Machine-learning estimates, not calculations

With ML-estimated r2SCAN+rVV10, we obtain for hexagonal Sr(10-10)/tetragonal RuIn3(001) (remark: this method failed a lab check: work of separation) a work of separation of 1.8 J/m².